crystal & space group & theory & result \\
\hline
O5 Pa1 V1 & I4 & ML-r²SCAN & bulk modulus K 81 GPa \\
Na2 O5 Os1 & Cc & ML-r²SCAN & predicted band-gap energy 1.74 eV \\